Surrogate-model predictions

surrogate r²SCAN+rVV10 predicts that I4/mcm Zr2Si(101)/I4_1/amd Sn(110) has a work of separation of 2.64 J m-2.